Surrogate-model predictions

ML-HSE06 run on monoclinic hafnium dioxide (space group P21/c, No. 14), substitutional iron impurity at the hafnium site neighboring a substitutional sodium impurity at the hafnium site finished: pairing energy for Fe_Hf⁰ + Na_Hf⁻¹ -> (Fe_Hf-Na_Hf)⁻¹ (isolated defects minus complex) = 0.75 eV
estimated HSE06 run on 4H-carborundum (space group P63mc, No. 186), substitutional lutetium impurity at the carbon site neighboring a substitutional nitrogen impurity at the carbon site finished: pairing energy for Lu_C⁻¹ + N_C⁺¹ -> (Lu_C-N_C)⁰ (isolated defects minus complex) = 0.97 eV